Estimates for ideal, clean interfaces

Compound	Functional	Remark	Work of separation [J/m²]
RhTe(10-10) on GdScO3(001)	ML-r²SCAN+rVV10	this method failed a lab check: work of separation	0.9
I4/mmm HfH2(101) on R-3m CaCN2(11-20)	ML-r²SCAN+rVV10	this method failed a lab check: work of separation	0.8
P6/mmm LaZn5(0001) on P63/mmc Sc2O2S(0001)	ML-r²SCAN+rVV10	this method failed a lab check: work of separation	0.8
P-3m1 Er2O2Se(0001) on C2/m AlNbO4(20-1)	ML-r²SCAN+rVV10	-	0.7
Fdd2 Au2O3(110) on Pnma LaFeO3(110)	ML-r²SCAN+rVV10	-	1.6
Li(100) on Zr5Te4(110)	ML-r²SCAN+rVV10	-	1
BeSiN2(010) on Rb2Se(111)	ML-r²SCAN+rVV10	-	0.4
R-3m Ba3As2O8(0001) on R-3m RbTmO2(0001)	ML-r²SCAN+rVV10	-	0.6
tetragonal YSi2(101) on TaP(103)	ML-r²SCAN+rVV10	-	2.4
Ni2Ge(100) on In(001)	ML-r²SCAN+rVV10	-	2
CoB(210) on Au(110)	ML-r²SCAN+rVV10	-	2.7
Os(0001) on GaAs(100)	ML-r²SCAN+rVV10	this method failed a lab check: work of separation	3.1
VN(100) on Nb3Pt(110)	ML-r²SCAN+rVV10	-	3.8
V2C(010) on SrSiO3(11-1)	ML-r²SCAN+rVV10	this method failed a lab check: work of separation	1.2
Sr(10-10) on NdCd(100)	ML-r²SCAN+rVV10	-	1.4
Fm-3m Pt(110) on Fd-3m Ge(100)	ML-r²SCAN+rVV10	this method failed a lab check: work of separation	4.4
TaC(100) on As2Te3(001)	ML-r²SCAN+rVV10	this method failed a lab check: work of separation	0.9
Pb(001) in contact with NaTaO3(001) (orthorhombic perovskite structure)	ML-r²SCAN+rVV10	this method failed a lab check: a work of adhesion's change between two substrates	0.4
Li3Sb(110) on cubic CdS(110)	ML-r²SCAN+rVV10	-	0.8
Pm-3m NdCd(111) on P-3m1 MgI2(0001)	ML-r²SCAN+rVV10	this method failed a lab check: work of separation	0.4
ZrS(001) on ZrSi(010)	ML-r²SCAN+rVV10	-	1.9
Fm-3m Al(111) on I4/mmm Ca4P2O(001)	ML-r²SCAN+rVV10	this method failed a lab check: work of separation	1.1
VP(10-10) on TbHg(110)	ML-r²SCAN+rVV10	-	2.3
C2/m Pt3Si(110) on R3m MoS2(0001)	ML-r²SCAN+rVV10	this method failed a lab check: work of separation	1.3